Predictions of a model fitted to DFT for possibly hypothetical materials (not first-principles results).

Crystal  Symmetry  Case  Theory  Remark  (+1/0) thermodynamic transition level above the valence band edge [eV]
BeGeN2  I-42d  interstitial N  ML-DFT-HSE06  further charges may be stable  2.07
Mg3InN3  P63/mmc  N on In's site  ML-r2SCAN with HSE06 band edges  further charges may be stable  1.16
Tb2Si2Bi2Se9  #8  selenium vacancy (V_Se)  ML-DFT-HSE06  further charges may be stable; 4f levels left out  1.01
ordered Hg0.5Cd0.5Te  #115  interstitial hydrogen atom (H_i)  ML-DFT-HSE06  further charges may be stable  0.73
C15H13ClN2O2S  #2  fluorine substitutional on oxygen (F_O)  ML-r2SCAN+rVV10 with HSE06 band edges  further charges may be stable  1.11
alpha-aluminum arsenate  -  fluorine substitutional on oxygen (F_O)  ML-r2SCAN with HSE06 band edges  further charges may be stable  3.50
RbSiH  #11  arsenic substitutional on silicon (As_Si)  ML-DD-RSH-CAM  further charges may be stable  1.61
TlGa2As3  Cc  As on Ga's site  ML-r2SCAN with HSE06 band edges  further charges may be stable  0.50
CaAl4S7  #31  chromium substitutional on calcium (Cr_Ca)  ML-r2SCAN with HSE06 band edges  further charges may be stable  1.12
CsHgAlSe3  #15  selenium on the cesium site (Se_Cs)  ML-DFT-HSE06  further charges may be stable  0.78
LiPbVO4  P21/m  interstitial Pb  ML-DFT-HSE06  further charges may be stable  3.17
SnGeSeS  #26  sulfur vacancy (V_S)  ML-r2SCAN with HSE06 band edges  further charges may be stable  0.46
CdGa4P4Se  #160  gallium on the cadmium site (Ga_Cd)  ML-DFT-HSE06  further charges may be stable  1.98
Ni3V2O6  P-1  Tb on Ni's site  ML-DD-RSH-CAM  further charges may be stable; 4f levels left out  2.40
ZnZrN2  #156  hafnium substitutional on zirconium (Hf_Zr)  ML-r2SCAN with HSE06 band edges  further charges may be stable  0.01
K2HfBr6 (potassium hexabromohafnate)  #128  bromine vacancy (V_Br)  ML-DFT-HSE06  further charges may be stable  3.33
Cs2NaScF6  #225  sulfur substitutional on fluorine (S_F)  ML-r2SCAN with HSE06 band edges  further charges may be stable  3.36
Sr4TiN4  #2  nitrogen vacancy (V_N)  ML-DD-RSH-CAM  further charges may be stable  2.34
MnMoO4 (manganese molybdate)  #12  molybdenum on the manganese site (Mo_Mn)  ML-DFT-HSE06  further charges may be stable  2.83
TmBi2O4I  #123  tin substitutional on bismuth (Sn_Bi)  ML-DFT-HSE06  further charges may be stable; 4f levels left out  0.86
YAlSe3  #14  chlorine substitutional on selenium (Cl_Se)  ML-DFT-HSE06  further charges may be stable  2.53
GeSnS3  P21/c  P on Ge's site  ML-r2SCAN+rVV10 with HSE06 band edges  further charges may be stable  1.39
Ti2TcO6  P-31m  interstitial H  ML-r2SCAN with HSE06 band edges  further charges may be stable  2.27
Ca2PbO4  Fd-3m  O vacancy  ML-DFT-HSE06  further charges may be stable  1.64
Y2U2O9  P-1  O vacancy  ML-DFT-HSE06  further charges may be stable  3.19
K4CdAsP  #160  arsenic on the potassium site (As_K)  ML-r2SCAN+rVV10 with HSE06 band edges  further charges may be stable  0.48
Li3In7P8  #119  lithium vacancy (V_Li)  ML-DFT-HSE06  further charges may be stable  0.17
HfCoBi  #216  bismuth vacancy (V_Bi)  ML-r2SCAN with HSE06 band edges  further charges may be stable  0.69
Cu3NbSe2S2  Cmm2  Co on Nb's site  ML-r2SCAN with HSE06 band edges  further charges may be stable  0.36
Hf2N2S  #164  fluorine substitutional on sulfur (F_S)  ML-DFT-HSE06  further charges may be stable  1.76
BaLaAuSSe2  #63  zirconium substitutional on lanthanum (Zr_La)  ML-DFT-HSE06  further charges may be stable  1.69
huntite (CaMg3(CO3)4)  -  aluminum substitutional on magnesium (Al_Mg)  ML-r2SCAN with HSE06 band edges  further charges may be stable  5.75